Surrogate-model predictions

Formula  Space group  Case  Functional  Result
monoclinic HfO2  P21/c, No. 14  K–vacancy defect pair (KHf–VHf)  ML-estimated hybrid DFT (HSE06)  pair binding energy (energy released on pairing) for (K_Hf–V_Hf)^- formed from K_Hf^- + V_Hf^0 2.52 eV
monoclinic Ga2O3  -  Cd–Li defect pair (Cd_Ga–Li_i)  surrogate hybrid DFT (HSE06)  pair binding energy (energy released on pairing) for (Cd_Ga–Li_i)^+ formed from Cd_Ga^0 + Li_i^+ 0.25 eV